# A fitted model's guesses for known or invented materials

- La3Ag4Sn2 in C2/m, (201) surface: ML-BEEF-vdW, on RPBE's structures CO adsorption energy (BEEF-vdW) -1.08 eV
- TlFeAc2O6 (11-26) in No. 148: an ML model of the study of adsorption in HSE06+D4 (starting from r2SCAN's structures) E_ads of H2O (HSE06+D4) -1.08 eV
- Ni7Ti6 (01-15) in No. 166: ML-r²SCAN Ead of F using r²SCAN -2.70 eV
- Nb2MnSr3O9 (01-14) in No. 164: ML-r²SCAN Ead of F using r²SCAN -1.54 eV
- V2Nb3N6 (10-10) in No. 193: ML-RPBE RPBE-calculated nitrogen adsorption energy ΔE_N* -0.83 eV
- FeCuSi in Cmcm, (010) surface: ML-r²SCAN Ead of H using r²SCAN -0.13 eV
- In2Au2Ba (101) in No. 139: an ML model of the study of adsorption in HSE06+D4 (starting from r2SCAN's structures) H adsorption energy (HSE06+D4) -0.10 eV
- Ga6Ba2Ge3Te10O (11-3) in No. 15: ML-r²SCAN Ead of H using r²SCAN -0.25 eV